KPO3 (P21/c), interstitial Li; ML-DD-RSH-CAM (remark: further charges may be stable); transition level above valence band (+1/0): 8.7 eV
cubic Ca3AsN (Pm-3m), H at an interstitial site; ML-DD-RSH-CAM (remark: further charges may be stable); transition level above valence band (+1/0): 1.5 eV
cubic BaAgP (P213), P on the Ba site; ML-r2SCAN+rVV10 with HSE06 band edges (remark: further charges may be stable); transition level above valence band (+1/0): 0.4 eV
monoclinic diphosphorus trisulfide (P21/c), P on the S site; ML-HSE06 (remark: further charges may be stable); transition level above valence band (+1/0): 0.8 eV